Surrogate-model predictions

P42/mnm IrO2(110) on P63/mmc Hf(0001) was studied in ML-r2SCAN+rVV10, where its work of separation equals 5.96 J/m².
Within ML-r2SCAN+rVV10, hexagonal Cd(10-10) deposited on cubic KCl(100) (remark: this method failed a lab check: work of separation) is found to have a work of separation of 0.26 J/m².
Within ML-r2SCAN+rVV10, cubic Ca(111) deposited on rhombohedral RbSmS2(11-20) (remark: this method failed a lab check: work of separation) is found to have a work of separation of 1.15 J/m².
cubic Mo(100) deposited on trigonal MgI2(0001) was studied in ML-r2SCAN+rVV10 (remark: this method failed a lab check: work of separation), where its work of separation equals 0.51 J/m².
hexagonal Sr(10-10) deposited on cubic Ir(110) was studied in ML-r2SCAN+rVV10, where its work of separation equals 3.5 J/m².
tetragonal SrAu2O4(100) deposited on monoclinic As2Te3(100) was studied in ML-r2SCAN+rVV10, where its work of separation equals 1.38 J/m².
cubic HfB12(110) deposited on cubic TbZn(110) was studied in ML-r2SCAN+rVV10, where its work of separation equals 3.78 J/m².
Within ML-r2SCAN+rVV10, cubic Ag(100) deposited on tetragonal PdHg(110) is found to have a work of separation of 2.04 J/m².